{"formula": "Y12Si3Pt2RhSe6", "sg": "P21/m", "xc": "ML-r2SCAN meta-GGA", "predicted band gap with spin-orbit coupling [eV]": 0.00}
{"formula": "Ni₄Cu₂WMoS₁₂", "sg": "P4/m, no. 83", "case": "at a temperature of 300 K", "xc": "ML-r2SCAN meta-GGA", "four phonon percent of heat carrying phonons scattering": 7.2}
{"formula": "CaYAgSe₃", "sg": "Cmcm, no. 63", "xc": "ML-r2SCAN + SOC", "conduction spin splitting [meV]": 0.0}
{"formula": "amorphous Zn51Ga23Si19In7 oxide", "xc": "ML-r2SCAN+rVV10", "remark": "a learned potential made the glass", "mean coordination of the cations": 4.33}
{"formula": "Ag₅Au₂", "sg": "C2/c, no. 15", "xc": "ML-r2SCAN meta-GGA", "Poisson ratio": 0.382}
{"formula": "MnTi₂IrO₈", "sg": "Cmmm, no. 65", "xc": "ML-r2SCAN+U", "resistivity times mean free path along best axis [×10⁻¹⁶ Ω m²]": 41.9}
{"formula": "cubic ScPtSb(110) on orthorhombic GeSe(100)", "xc": "ML-r2SCAN+rVV10", "shortest distance across [Å]": 2.54}
{"formula": "Fe₆TiAs", "sg": "Pmm2, no. 25", "xc": "ML-r2SCAN meta-GGA", "Young's modulus [GPa]": 145}
{"formula": "NbW₂Si₆", "sg": "C222, no. 21", "xc": "ML-r2SCAN meta-GGA", "elastic constant (C13) [GPa]": 105}
{"formula": "CaLa₂Ni", "sg": "Cmcm, no. 63", "xc": "ML-r2SCAN meta-GGA", "longitudinal sound speed [km/s]": 3.02}
{"formula": "La3Mg4Mn2Cu3Ni12", "sg": "P3m1", "xc": "ML-r2SCAN meta-GGA", "unscreened plasma energy of free electrons [eV]": 2.74}
{"formula": "MgBe₃Fe₃Si₁₁", "sg": "P-6m2, no. 187", "xc": "ML-r2SCAN meta-GGA", "states at Fermi level [per eV per atom]": 0.261}
{"formula": "Ni₂TeSeS", "sg": "P3m1, no. 156", "xc": "ML-r2SCAN+rVV10", "highest plasma frequency [eV]": 4.25}
{"formula": "In4BiS2", "sg": "I41/amd", "xc": "ML-r2SCAN+rVV10", "cohesive energy with spin-orbit coupling [eV/atom]": 2.89}
{"formula": "Cu₂ScAlS₄", "sg": "I-42m, no. 121", "case": "Sc-on-Cu antisite (ScCu), at the chemical potential limit most favorable to the defect", "xc": "ML-r2SCAN with HSE06 band edges", "remark": "further charges may be stable", "formation energy with Fermi level at valence band top (charge 0) [eV]": 3.69}
{"formula": "La₉Y₃Mo₂O₂₄", "sg": "Aem2, no. 39", "xc": "ML-r2SCAN meta-GGA", "mean phonon frequency [cm-1]": 304}
{"formula": "Ge2TcSi21O48", "sg": "P1", "case": "(001) surface, from the bulk band edges", "xc": "ML-HSE06 hybrid DFT", "electron affinity [eV]": 4.64}
{"formula": "cubic BaSnO₃(100) with a tetragonal AgAlSe₂(101) overlayer, lattice match 2", "xc": "ML-r2SCAN+rVV10 with HSE06 band edges", "conduction offset (film less substrate) [eV]": 1.63}
{"formula": "Ca₂LaAl₉", "sg": "R-3m, no. 166", "xc": "ML-r2SCAN meta-GGA", "interband ε2 (5 eV)": 5.05}
{"formula": "Sr₃Ca₃Br₆N₂", "sg": "P2₁/m, no. 11", "xc": "ML-r2SCAN+rVV10 shifted to the HSE06 gap", "onset of direct absorption at 1 per μm [eV]": 3.83}
{"formula": "TlMoTcO₈", "sg": "P3m1, no. 156", "xc": "ML-r2SCAN+rVV10 shifted to the HSE06 gap", "Abbe number": 16.6}
{"formula": "MgHf₄(AsO₄)₆", "sg": "R-3, no. 148", "xc": "ML-r2SCAN meta-GGA", "highest longitudinal phonon frequency at gamma [cm-1]": 1031}
{"formula": "Cs₈PbSe₆", "sg": "R-3, no. 148", "case": "at a temperature of 300 K", "xc": "ML-r2SCAN meta-GGA", "frequency below which heat is carried (90%) [cm-1]": 44.7}
{"formula": "Ca16Sn15RuO48", "sg": "P-1", "xc": "ML-r2SCAN meta-GGA", "Young's modulus [GPa]": 215}